Crystal & Space group & Functional & Linear spin-splitting coefficient of the conduction band [eV Å] \\
\hline
Ag$_{3}$SbTeSe$_{2}$S & Cm & ML-r2SCAN+SOC & 0.9805 \\
Sr$_{2}$Gd$_{6}$Sn$_{6}$O$_{25}$ & Pmc2$_{1}$ & ML-r2SCAN+SOC & 0.0284 \\
SnV$_{2}$O$_{7}$ & Pa$\bar{3}$ & ML-r2SCAN+SOC & 0.0000 \\
Na$_{2}$CaAlF$_{7}$ & Imma & ML-r2SCAN+SOC & 0.0000 \\
BaSr$_{2}$SnO$_{5}$ & Immm & ML-r2SCAN+SOC & 0.0000 \\
DySCl & P21/c & ML-r2SCAN+SOC & 0.0000 \\
Sr$_{2}$Ti$_{3}$PbO$_{9}$ & P222$_{1}$ & ML-r2SCAN+SOC & 0.1291 \\
Ca28In6H33C5N3 & P-1 & ML-r2SCAN+SOC & 0.0000 \\
K$_{2}$LiAs & Cmcm & ML-r2SCAN+SOC & 0.0000 \\
TlAsS$_{2}$ & Cc & ML-r2SCAN+SOC & 0.3329 \\
GeSbO$_{3}$(AsO$_{4}$) & P2$_{1}$ & ML-r2SCAN+SOC & 0.0584 \\
ErYSe$_{3}$ & Pmmn & ML-r2SCAN+SOC & 0.0000 \\